These calculated values have been blurred a little, so none is exact.

In this work, the pairing energy (Fermi level at the conduction band minimum, energy cost of separating the pair) for Ge at the Zr position complexed with Sc at the Zr position (GeZr–ScZr) in m-ZrO2 at the approximate HSE06 level is -0.11 eV.
For N at the O position complexed with a Na interstitial defect (N_O–Na_i) in α-quartz SiO2, the approximate r2SCAN pairing energy ((N_O-Na_i)^{•} formed from N_O^{×} + Na_i^{•}, energy cost of separating the pair) is 0.2 eV.
In approximate HSE06, the pairing energy (Fermi level in the middle of the gap, energy cost of separating the pair) associated with Al on Ga's site next to Ca on Ga's site in wurtzite GaN (P63mc) is -0.55 eV.
Approximate HSE06 pairing energy (Fermi level in the middle of the gap, energy cost of separating the pair) for As on Ge's site next to As on Ge's site in rutile GeO2 (P42/mnm): about -0.49 eV.
The pairing energy (Fermi level at the conduction band minimum, energy cost of separating the pair) obtained with approximate HSE06 for C at the O position complexed with Ti at the Hf position (CO–TiHf) in HfO2 (Pca21, orthorhombic) is about -1.19 eV.
The short answer is that the approximate r2SCAN pairing energy ((Au_Si-Sn_Si)^{•} formed from Au_Si^{•} + Sn_Si^{×}, energy cost of separating the pair) for Au on Si's site next to Sn on Si's site in diamond cubic Si (Fd-3m) is about 0.2 eV.
According to approximate HSE06, the pairing energy ((O_N-V_N)′′ formed from O_N′ + V_N′, energy cost of separating the pair) for O on N's site next to a vacancy of N in Si2N2O (Cmc21) (remark: v_N can rearrange into a lower defect) equals 0.43 eV.
The approximate r2SCAN result for the pairing energy ((P_Si-V_Si)^{×} formed from P_Si^{•} + V_Si′, energy cost of separating the pair) of P at the Si position complexed with the Si vacancy (PSi–VSi) in low quartz (SiO2) is about 2.1 eV.
The table lists the approximate HSE06 pairing energy (Fermi level at the host's own trapped hole's level, energy cost of separating the pair) for In at the Ga position complexed with a H interstitial defect (In_Ga–H_i) in monoclinic Ga2O3 as about -0.1 eV.
Applied to N at the O position complexed with Si at the Hf position (NO–SiHf) in HfO2 (Pca21, orthorhombic) (remark: N_O–Si_Hf(+5) has rearranged away from the named sites; N_O–Si_Hf(+5) may not be converged; the host may rearrange around N_O(+5); N_O(+5) may not be converged), approximate HSE06 gives the pairing energy ((N_O-Si_Hf)^{•••••} formed from N_O^{•••••} + Si_Hf^{×}, energy cost of separating the pair) as about 3.36 eV.
The approximate PBE0 data give the pairing energy ((F_O-N_O)^{••••••} formed from F_O^{•} + N_O^{•••••}, energy cost of separating the pair) for F at the O position complexed with N at the O position (FO–NO) in monoclinic ZrO2 (remark: F_O–N_O(+6) may not be converged) as -0.46 eV.
Next is Sr at the La position complexed with a H interstitial defect (Sr_La–H_i) in hexagonal La2O3 (remark: the host may rearrange around Sr_La–H_i(+1)), where approximate HSE06 puts the pairing energy ((Sr_La-H_i)^{•} formed from Sr_La^{×} + H_i^{•}, energy cost of separating the pair) at 0.42 eV.
Result for Cl at the O position complexed with Sr at the Zr position (ClO–SrZr) in monoclinic ZrO2 (P21/c, monoclinic) (remark: Cl_O–Sr_Zr(+1) has rearranged away from the named sites; the host may rearrange around Cl_O–Sr_Zr(+1); the host may rearrange around Sr_Zr(0)), approximate PBE0 level, pairing energy ((Cl_O-Sr_Zr)^{•} formed from Cl_O^{•} + Sr_Zr^{×}, energy cost of separating the pair): 0.58 eV.
For a system consisting of C on O's site next to W on Hf's site in HfZrO4 (Pc, an ordered alloy), the approximate r2SCAN pairing energy ((C_O-W_Hf)′ formed from C_O′′ + W_Hf^{•}, energy cost of separating the pair) is about 1.96 eV.
The approximate HSE06 data give the pairing energy ((N_P-H_i)′ formed from N_P^{×} + H_i′, energy cost of separating the pair) for N at the P position complexed with a H interstitial defect (N_P–H_i) in zinc-blende GaP as about 0.4 eV.
[approximate HSE06] The pairing energy (Fermi level in the middle of the gap, energy cost of separating the pair) for Al on Hf's site next to Ti on Hf's site in HfO2 (Pca21) is 0.99 eV.
Approximate HSE06 predicts the pairing energy ((Al_Si-S_O)^{••} formed from Al_Si^{•} + S_O^{•}, energy cost of separating the pair) for Al at the Si position complexed with S at the O position (AlSi–SO) in α-quartz SiO2 (P3221, trigonal) to be about 3.83 eV.
Property: pairing energy ((La_Zr-Si_Hf)^{•} formed from La_Zr^{×} + Si_Hf^{•}, energy cost of separating the pair); system: La on Zr's site next to Si on Hf's site in HfZrO4 (Pc, an ordered alloy) (remark: the host may rearrange around La_Zr–Si_Hf(+1)); approximate HSE06 value: about 0.91 eV.
